Rough figures, taken from calculations and perturbed at random.

The approximate HSE06 + spin-orbit coupling number for the valence band offset Ev(InP₀.₆₂₅Sb₀.₃₇₅) − Ev(In₀.₆₈₇₅Al₀.₃₁₂₅As) of the interface of InP₀.₆₂₅Sb₀.₃₇₅ with In₀.₆₈₇₅Al₀.₃₁₂₅As grown on In₀.₈₇₅Al₀.₁₂₅As(001) is 0.39 eV.
For the interface of Al₀.₁₈₇₅Ga₀.₈₁₂₅As with gallium arsenide grown on Al₀.₀₆₂₅Ga₀.₉₃₇₅As(001), we find the approximate HSE06 + spin-orbit coupling valence band offset Ev(Al₀.₁₈₇₅Ga₀.₈₁₂₅As) − Ev(GaAs) to be -0.16 eV.
At the approximate HSE06 + spin-orbit coupling level, the valence band offset Ev(Al₀.₅₆₂₅Ga₀.₄₃₇₅Sb) − Ev(GaSb) for the interface of Al₀.₅₆₂₅Ga₀.₄₃₇₅Sb with gallium antimonide grown on InAs(001) is -0.3 eV.
Here the valence band offset Ev(In₀.₈₁₂₅Al₀.₁₈₇₅As) − Ev(ZnS₀.₂₅Te₀.₇₅) for the interface of In₀.₈₁₂₅Al₀.₁₈₇₅As with ZnS₀.₂₅Te₀.₇₅ grown on InP(110) is given by approximate HSE06 + spin-orbit coupling as about 0.02 eV.
Our approximate HSE06 + spin-orbit coupling estimate of the valence band offset Ev(Hg₀.₁₈₇₅Cd₀.₈₁₂₅Se) − Ev(MgS₀.₃₁₂₅Te₀.₆₈₇₅) for the interface of Hg₀.₁₈₇₅Cd₀.₈₁₂₅Se with MgS₀.₃₁₂₅Te₀.₆₈₇₅ grown on Hg₀.₁₈₇₅Cd₀.₈₁₂₅Se(001) is 0.07 eV.
For the interface of Al₀.₆₈₇₅Ga₀.₃₁₂₅As with Al₀.₅₆₂₅Ga₀.₄₃₇₅As grown on Al₀.₆₈₇₅Ga₀.₃₁₂₅As(001), the valence band offset Ev(Al₀.₆₈₇₅Ga₀.₃₁₂₅As) − Ev(Al₀.₅₆₂₅Ga₀.₄₃₇₅As) expected from approximate HSE06 + spin-orbit coupling is -0.21 eV.
Evaluating the valence band offset Ev(In₀.₃₇₅Ga₀.₆₂₅As) − Ev(Al₀.₃₇₅Ga₀.₆₂₅As₀.₅₆₂₅Sb₀.₄₃₇₅) for the interface of In₀.₃₇₅Ga₀.₆₂₅As with Al₀.₃₇₅Ga₀.₆₂₅As₀.₅₆₂₅Sb₀.₄₃₇₅ grown on InP(001) with approximate HSE06 + spin-orbit coupling gives 0.0 eV.
